Within ML-r²SCAN shifted to the HSE06 gap, O4 Si1 Sr1 Zn1 (Cmcm) is found to have a birefringence value (Δn) at λ = 589 nm of 0.042.
H1 O5 Sb1 Zr1 (P-1) was studied in ML-r²SCAN shifted to the HSE06 gap, where its birefringence value (Δn) at λ = 589 nm equals 0.057.
Within ML-r²SCAN+rVV10 shifted to the HSE06 gap, Ga1 Se2 (P-1) is found to have a birefringence value (Δn) at λ = 589 nm of 0.63.
LaAu5S4 (P-1) was studied in ML-r²SCAN shifted to the HSE06 gap, where its birefringence value (Δn) at λ = 589 nm equals 0.57.
Within ML-r²SCAN+rVV10 shifted to the HSE06 gap, Ba1 Ga1 Ge1 Mg1 N1 (P2_1/m) is found to have a birefringence value (Δn) at λ = 589 nm of 0.95.
RbAlTe2 (R-3m) was studied in ML-r²SCAN shifted to the HSE06 gap + SOC, where its birefringence value (Δn) at λ = 589 nm equals 0.43.
Within ML-r²SCAN shifted to the HSE06 gap, ZrO(SO4) (zirconyl sulphate) (C2/c) is found to have a birefringence value (Δn) at λ = 589 nm of 0.176.
Within ML-r²SCAN shifted to the HSE06 gap, In2TeS4 (Pmma) is found to have a birefringence value (Δn) at λ = 589 nm of 0.62.
Within ML-r²SCAN+U shifted to the HSE06 gap, Ir1 La1 Ni1 O6 (P312) is found to have a birefringence value (Δn) at λ = 589 nm of 0.62.
C13H11Cl2NO (P-1) was studied in ML-r²SCAN+rVV10 shifted to the HSE06 gap, where its birefringence value (Δn) at λ = 589 nm equals 0.51.
Ca3 Ra3 S16 V4 (R-3m) was studied in ML-r²SCAN+rVV10 shifted to the HSE06 gap, where its birefringence value (Δn) at λ = 589 nm equals 0.136.
Br5 Co1 K3 (I4/mcm) was studied in ML-r²SCAN+U+rVV10 shifted to the HSE06 gap, where its birefringence value (Δn) at λ = 589 nm equals 0.0084.